Crystal  Symmetry  System  Functional  Remark  Result
amorphous Sr48.6Y5La1.7O17.5N27.3  -  -  ML-r2SCAN+rVV10  a learned potential made the glass  volumetric mass density 4.20 g/cm3
PtTe/ML MoSe2 contact  -  -  ML-r2SCAN+rVV10 with HSE06 band edges  this method failed a lab check  Ec − EF at the interface 1.01 eV
C in Ru at 600 K  -  -  ML-DFT-r2SCAN  -  Gibbs energy of GB segregation -1.07 eV
Cu6CrO8  Pm-3  -  ML-r2SCAN+U  -  hole effective mass mh* 2.43 mₑ
DyCrWO6  Pna21  -  ML-r2SCAN+U  4f levels left out  predicted band gap 2.41 eV
As(0001)/ML ZrNCl contact  -  -  ML-r2SCAN+rVV10  -  unrelaxed interfacial cleavage energy 0.22 J m⁻²
Gd3S4  I4/mmm  (100) surface plane  ML-r2SCAN+rVV10  -  surface energy γ 0.73 J m⁻²
Ag2Ca3Cu5  P4/mbm  -  ML-DFT-r2SCAN  -  elastic shear modulus 24.3 GPa